| Compound | Symmetry | System | Functional | Remark | Result |
|---|---|---|---|---|---|
| ordered Ga2TeSe3S3Mo0.5W1.5 | Pna2_1, No. 33 | (110) surface plane, from the bulk band edges | ML-r2SCAN+rVV10 | - | ionization potential 5.26 eV |
| Ca2MnTe3 | Pnma | (101) surface | ML-r2SCAN+rVV10 | - | ionization potential 4.49 eV |
| MgP2 | P4_32_12, No. 96 | (100) surface plane, from the bulk band edges | ML-r2SCAN meta-GGA | - | ionization potential 5.12 eV |
| NaSmO2 | C2/c, No. 15 | Sm vacancy, in the growth that favours it most | ML-r2SCAN with HSE06 band edges | further charges may be stable | formation energy with the Fermi level at midgap 0.74 eV |
| RbZnAlGeO5 | P2_1, No. 4 | - | ML-r2SCAN meta-GGA | - | G 28.8 GPa |
| Li3GeAs3Te7 | R3 | Ga on Ge's site | ML-HSE06 hybrid DFT | further charges may be stable | acceptor level (0/1-) above E_v 0.45 eV |
| a-SiO2/germanium oxide/a-HfO2 heterostructure with an interlayer cation sheet density of 3.6×10¹⁴ cm⁻² | - | - | ML-r2SCAN meta-GGA | a learned potential made the glass; this method failed a lab check; the HfO2 is largely crystalline | shift in threshold voltage -0.060 V |
| ordered Mg0.5Zn0.5As2O6 | P-4, No. 81 | interstitial H atom | ML-HSE06 hybrid DFT | further charges may be stable | donor level (1+/0) above E_v 3.92 eV |
| Er3Ag3Zr8 | Immm, No. 71 | - | ML-r2SCAN meta-GGA | - | unscreened plasma frequency 2.21 eV |
| Hg2P3Cl | C2/c, No. 15 | Se-on-Cl substitution, in the growth that favours it most | ML-r2SCAN with HSE06 band edges | further charges may be stable | formation energy with the Fermi level at midgap 0.59 eV |
| aluminum fluoride (01-12) on a ditellurium pentoxide (100) substrate, lattice match 2 | - | - | ML-r2SCAN+rVV10 with HSE06 band edges | - | VBO (AlF3 relative to Te2O5) -2.74 eV |
| K6Ti2O7 | P2_1/c, No. 14 | - | ML-r2SCAN meta-GGA | - | effective mass (holes) 18.8 mₑ |
| InxGa1−xAs (x = 0.875)–aluminum arsenide heterointerface, strained to Ge (110) | - | - | ML-HSE06+SOC | this method failed a lab check | CBO (AlAs relative to In0.875Ga0.125As) 0.65 eV |
| LuCu2Sn | Fm-3m | - | ML-r2SCAN meta-GGA | - | G 39.9 GPa |
| scandium oxysulfide (0001) on an yttrium nitride (100) substrate | - | - | ML-r2SCAN+rVV10 with HSE06 band edges | - | VBO (Sc2O2S relative to YN) -1.18 eV |
| amorphous Si0.51Ta0.29Sc0.2Ox | - | - | ML-r2SCAN meta-GGA | a learned potential made the glass | estimated electronic gap counting tail states 3.99 eV |
| BaPtAgAs2 | P4/nmm, No. 129 | - | ML-r2SCAN+rVV10 | - | B_0 90 GPa |
| strontium hafnate (010) on a Cu2CdSiTe4(001) substrate | - | - | ML-r2SCAN+rVV10 with HSE06 band edges | - | VBO (SrHfO3 relative to Cu2CdSiTe4) -2.18 eV |
| YSn2TaN4 | P3m1, No. 156 | - | ML-r2SCAN+rVV10 | - | G 35.0 GPa |
| Pb12CrV7O32 | P1, No. 1 | - | ML-r2SCAN meta-GGA | - | G 24.4 GPa |
| amorphous Ge–Te–Se (30 at.% Ge, 29 at.% Te and 41 at.% Se) | - | - | ML-r2SCAN meta-GGA | a learned potential made the glass | static dielectric constant ε_0 13.3 |
| amorphous Si–Te–Se (17 at.% Si, 11 at.% Te and 72 at.% Se) | - | - | an ML model of a learned potential | - | mass density (ρ) 3.81 g cm⁻³ |
| zirconia with a MoTi metal gate | - | - | ML-r2SCAN meta-GGA | a learned potential made the glass; this method failed a lab check | effective work function 3.85 eV |
| Ni15Al4As | R-3, No. 148 | - | ML-r2SCAN meta-GGA | - | B_0 203 GPa |